ML-r²SCAN gives the a-SiO2/a-HfO2 interface with Ga–Tc oxide interlayer (cation ratio 75:25) (remark: a learned potential made the glass; this method failed a lab check; the HfO2 is largely crystalline) a threshold shift of 0.019 V.
ML-r2SCAN+rVV10 predicts that CuPd(110) bonded to Li2O(110) (remark: this method failed a lab check) has a work of separation of 1.25 J/m².
ML-r2SCAN+rVV10 with HSE06 band edges predicts that the In(001)/α-In2Se3 monolayer (tetrahedral In down) junction (remark: this method failed a lab check) has an electron barrier of 0.15 eV.
ML-r²SCAN predicts that Zn5As3 (P63/mcm) has an estimated band gap of 0.00 eV.
ML-HSE06, on the structure from r2SCAN+U gives strontium hexahydroxocuprate(II) (P2_1/c) an electronic permittivity of 2.92.
ML-r2SCAN+rVV10 gives glassy Zn34.7Al12.2O53.1 (remark: a learned potential made the glass) a Young's modulus of 96 GPa.
ML-HSE06 with spin-orbit coupling where it matters, over all directions gives CoGaCO (P3m1) a mean electron mass of 0.63 electron masses.
ML-r2SCAN+rVV10 gives glassy Si24Ta8O68 (remark: a learned potential made the glass) a Young's modulus of 67 GPa.
ML-HSE06 gives Mn2CoGaC (P4/mmm) an estimated band gap of 0.00 eV.
ML-HSE06 predicts that Cl on Se's site in Mg2P2Se6 (R-3) (remark: further charges may be stable) has a transition level above valence band (+1/0) of 1.16 eV.
ML-r2SCAN, quasi-harmonic to first order predicts that Ti2VZnGa2Ag9Mo (F-43m) has a mean linear thermal expansion at 300 K by r2SCAN of 15.9 10⁻⁶/K.
ML-r2SCAN with hybrid band edges gives amorphous Ge0.8Mg0.2O1.8 on InGaP2 (remark: a learned potential made the glass; this method failed a lab check) an electron barrier of 0.87 eV.
ML-HSE06 predicts that a P-on-Al antisite defect in GaAl3P4 (P-43m) (remark: further charges may be stable) has a transition level above valence band (0/-1) of 2.21 eV.
ML-HSE06+SOC predicts that In0.125Al0.875N/InN grown on GaN(0001) (remark: this method failed a lab check) has an electron barrier from the first layer into the second of -1.58 eV.
ML-r²SCAN gives ReO3 on Si(111) an interface energy of -3.71 J/m².
ML-HSE06 gives BaSi2O2N2 (P21/c) an estimated band gap of 4.84 eV.
ML-r2SCAN with HSE06 band edges predicts that As at the S position in CdBeS2 (Pna2_1) (remark: further charges may be stable) has a transition level above valence band (0/-1) of 1.45 eV.
ML-r²SCAN predicts that Sn in Al at 550 K has a free energy of segregation to grain boundaries of -0.67 eV.
ML-r²SCAN predicts that SbAsSe3 (P3_1) has an electronic permittivity by r2SCAN of 11.8.
ML-HSE06+SOC predicts that InAs/In0.6875Al0.3125As0.75Sb0.25 grown on GaAs(001) (remark: this method failed a lab check) has an electron barrier from the first layer into the second of 0.49 eV.
ML-r2SCAN and PBEsol+U gives Mg3Hg2Se5 (C2) a static permittivity of 11.9.
ML-HSE06+SOC gives Zn0.5625Mg0.4375Se/GaAs grown on Al0.625Ga0.375P(110) (remark: this method failed a lab check) a hole barrier from the first layer into the second of -1.33 eV.
ML-r2SCAN+rVV10 with HSE06 band edges predicts that Fm-3m Ag(110) on R-3m Ba3Nb2O8(01-15) (remark: this method failed a lab check) has an electron barrier of 2.12 eV.
an ML model of a dielectric-dependent hybrid+SOC predicts that NaTa0.25Nb0.75O3/NaTaO3 grown on SrTiO3(001) (remark: this method failed a lab check) has an electron barrier from the first layer into the second of 0.64 eV.